Machine-learning estimates, not calculations

At the ML-estimated HSE06 level, an extra Co atom between lattice sites next to a single N interstitial in wurtzite AlN (remark: shallow levels aren't counted) shows a ε(+2/+1) referenced to the valence band edge of 1.34 eV.